A fitted model's guesses for possibly hypothetical materials (not calculations).

With ML-r²SCAN with HSE06's shift, we obtain for a-Zr14Sb12Se74 (remark: a learned potential made the glass; this method failed a lab check) an estimated Tauc gap of 1.39 eV.
With ML-r²SCAN with HSE06's shift, we obtain for a-(TiO2)0.391(Al2O3)0.183(SiO2)0.213(HfO2)0.213 (remark: a learned potential made the glass; this method failed a lab check) an estimated Tauc gap of 4.37 eV.